Estimates for ideal, clean interfaces

| crystal | method | remark | ideal work of separation [J m-2] |
|---|---|---|---|
| NdZn (100) grown on Nb5Si3 (100) | surrogate r2SCAN+rVV10 | - | 3.18 |
| Cr (100) grown on LiGa (100) | surrogate r2SCAN+rVV10 | - | 3.03 |
| ZrGe (010) grown on YTaO4 (001) | surrogate r2SCAN+rVV10 | this method failed a lab check: work of separation | 1.53 |
| Y2C3 (100) grown on KAuO2 (010) | surrogate r2SCAN+rVV10 | this method failed a lab check: work of separation | 1.3 |